Neural-network predictions (not simulated directly)

Al (Fm-3m), isolated Ti impurity | ML-DFT (r2SCAN) | heat of solution from its element: -1.15 eV